ThOS [P4/nmm]; ML-r²SCAN; polaron mass for holes: 0.96 m0
BaGaPO [P63mc]; ML-r²SCAN; polaron mass for holes: 0.89 m0
CdFe2S4 [Fd-3m]; ML-r²SCAN; polaron mass for holes: 1.52 m0
Ca8Y3Sn2As11 [Pm]; ML-r²SCAN+rVV10 and r²SCAN; polaron mass for holes: 0.44 m0
Br7Hg3O19Yb [Cmc2_1]; ML-r²SCAN+rVV10 and r²SCAN; polaron mass for holes: 9.2 m0
Al8AsSe7 [F-43m]; ML-r²SCAN; polaron mass for holes: 1.20 m0
NbAsO4 [Pnna]; ML-r²SCAN; polaron mass for holes: 8.7 m0
Re2SeS3 [P-1]; ML-r²SCAN; polaron mass for holes: 0.91 m0